Rough figures, taken from calculations and perturbed at random.

If approximate DFT-HSE06 is used for the Ag–Cl complex ($\mathrm{Ag_{Zn}}$–$\mathrm{Cl_{S}}$) in cubic zinc sulfide, the resulting charge-state transition level (0/+) referenced to the VBM is 0.51 eV.
When Hf on La's site next to Sr on La's site in hexagonal La2O3 (P-3m1) is treated with approximate DFT-r2SCAN, the charge-state transition level (2−/−) referenced to the VBM is about 3.6 eV.
For the charge-state transition level (2−/−) referenced to the VBM of a Si atom occupying an Y lattice site ($\mathrm{Si_{Y}}$) in bixbyite yttrium oxide (remark: some electrons of Si_Y(-2) may be the host's own), approximate DFT-HSE06 yields 5.32 eV.
In the approximate DFT-HSE06 description of the P–H complex ($\mathrm{P_{Si}}$–$\mathrm{H_{i}}$) in zircon-type hafnium silicate, the charge-state transition level (2−/0) referenced to the VBM is about 5.7 eV.
With exchange and correlation described by approximate DFT-HSE06, the charge-state transition level (2−/0) referenced to the VBM for the C–C complex ($\mathrm{C_{B}}$–$\mathrm{C_{N}}$) in c-boron nitride (remark: at or just beyond a band edge in HSE06) is about 5.5 eV.
Modelling the Si–Ti complex ($\mathrm{Si_{In}}$–$\mathrm{Ti_{In}}$) in c-indium oxide with approximate PBE0, one finds that the charge-state transition level (2+/3+) referenced to the VBM is about 0.2 eV.
In approximate PBE0, the charge-state transition level (+/2+) referenced to the VBM associated with the La–Si complex ($\mathrm{La_{Hf}}$–$\mathrm{Si_{Hf}}$) in ordered Hf$_{0.5}$Zr$_{0.5}$O$_{2}$ (Pc, an ordered alloy) (remark: the host may rearrange around La_Hf–Si_Hf(+1); the host may rearrange around La_Hf–Si_Hf(+2)) is about 0.6 eV.
The charge-state transition level (−/0) referenced to the VBM for the N–vacancy complex ($\mathrm{N_{O}}$–$\mathrm{V_{O}}$) in cuprite cuprous oxide, according to approximate DFT-r2SCAN, is about 0.55 eV.
